Surrogate-model predictions

ML-estimated HSE06 run on 4H-SiC, complex of substitutional B on the C site and interstitial vanadium (remark: shallow levels aren't counted) finished: trap level Et − Ev (+2/+1) = 1.22 eV
estimated HSE06 run on wurtzite GaN, nearest-neighbor pair of a Li atom at an interstitial site and Hf in place of one Ga atom finished: binding energy with the Fermi level at mid-gap = -0.39 eV
ML-estimated HSE06 run on zinc-blende GaAs, Cu on the Ga site next to a K_i interstitial finished: complex binding energy, Cu_Ga(-1) + K_i(+1) → Cu_Ga–K_i(0) = 0.54 eV
ML-DFT-HSE06 run on argutite (GeO2), vanadium in an interstitial position neighboring an O interstitial finished: binding energy (positive if they attract) (between neutral defects) = 2.84 eV
ML-predicted HSE06 run on zinc-blende GaSb, Li atom occupying a Ga site beside Cd at a Ga site finished: binding energy of the complex formed via Cd_Ga(-1) + Li_Ga(-2) + 2 h⁺ → Cd_Ga–Li_Ga(-1) = -0.02 eV
ML-predicted HSE06 run on rock-salt MgO, As at a Mg site next to a Mg vacancy (remark: shallow levels aren't counted) finished: 0/-1 level relative to the VBM = 3.3 eV
ML-HSE06 run on HfSiO4 (space group I41/amd), one Fe atom in place of a host Si atom immediately neighbouring La occupying one Hf site (remark: shallow levels aren't counted) finished: -1/-2 ionization level above the VBM = 2.26 eV
surrogate HSE06 run on cubic BAs (space group F-43m), Cd_B-Ga_As complex finished: association energy for Cd_B(0) + Ga_As(0) → Cd_B–Ga_As(0) = 1.03 eV
ML-predicted HSE06 run on hexagonal La2O3, Cl on the O sublattice paired with Cl substituting for O at nearest-neighbour distance (remark: shallow levels aren't counted) finished: +4/+2 charge-state transition energy above the VBM = 0.54 eV
surrogate HSE06 run on HfZrO4 (space group Pc), Sb_Hf-Y_Hf pair, an ordered alloy (remark: shallow levels aren't counted) finished: transition level above valence band (0/-2) = 4.08 eV
estimated HSE06 run on monoclinic HfO2 (space group P21/c), single F interstitial next to Li occupying one Hf site (remark: shallow levels aren't counted) finished: depth of the -1/-2 level below the CBM = 4.26 eV
estimated DFT-HSE06 run on cubic yttria, complex of Y-site Ge and vanadium in an interstitial position finished: pairing energy for Ge_Y⁻¹ + vanadiumᵢ⁰ → (Ge_Y-vanadiumᵢ)⁻¹ (energy released on pairing) = 1.74 eV